* C15H8BrIO2 in No. 2: ML-HSE06 estimated electronic band gap 3.05 eV
* amorphous SiSrON (37.2 at.% Si, 5.6 at.% Sr, 11.4 at.% O and 45.7 at.% N): ML-r2SCAN+rVV10 (remark: a learned potential made the glass) ρ 3.18 g/cm^3